Estimates for ideal, clean interfaces

We ran ML-estimated r²SCAN+rVV10 on Fm-3m Au(100) deposited on P6_3/mmc K3P(0001) (remark: this method failed a lab check: work of separation) and found that its work of interfacial separation is 0.85 J m-2.
We ran ML-estimated r²SCAN+rVV10 on a W(110) coating on PtSi(210) (remark: this method has passed no lab check, and failed one on pairs that react) and found that its work of separation (WoS) is 3.78 J m-2.